Neural-network predictions for materials that may not exist.

compound, theory, remark, electron barrier [eV]
MgRh on InP(001), ML-r2SCAN with HSE06 band edges, this method failed a lab check, 0.30